Surrogate-model predictions

Within surrogate r2SCAN+rVV10, I4/mmm Mn2Au(103) on P21/m TaSe3(10-1) is found to have a W_sep of 1.13 J/m².

Within surrogate r2SCAN+rVV10, an α-Pt2Si (100)/orthorhombic Ba2ZnAs2 (110) junction (remark: this method failed a lab check: work of separation) is found to have a W_sep of 1.5 J/m².